Surrogate-model predictions

According to ML-predicted r2SCAN+rVV10, cubic PbSe(100) with a half-Heusler YNiSb(110) overlayer has a work of separation of 1.26 J/m².